Estimated by a model fitted to DFT

We ran ML-r2SCAN+rVV10 on P4/mmm TiAl(101) on P63/mmc Ti(10-10) and found that its work of separation is 3.9 J/m².

We ran ML-r2SCAN+rVV10 on F-43m ScAuSn(110) on Pnma LaGaO3(001) and found that its work of separation is 1.63 J/m².